crystal & symmetry & functional & remark & result \\
\hline
Ni₇Mn₁₂Ti₃Mg₁₄O₄₄ & P2₁2₁2₁ & ML-r²SCAN+U & - & formation energy -2.41 eV per atom \\
non-crystalline Ga₀.₀₈Ge₀.₀₉Sb₀.₀₇S₀.₇₆ & - & ML-r²SCAN+D3 & a learned potential made the glass & energy of formation per atom -0.19 eV per atom \\